ML estimates for materials that may not exist:

| compound | space group | functional | room-temperature resistivity [μΩ·cm] |
|---|---|---|---|
| Sc3As2Te | #194 | ML-r2SCAN meta-GGA | 21.5 |
| Tc2Ti2C3 | #15 | ML-r2SCAN meta-GGA | 68 |
| Fe2Pd2Rh3Se10 | #164 | ML-DFT (PBEsol) | 120 |
| V6Mo3Cr | #11 | ML-r2SCAN meta-GGA | 32.1 |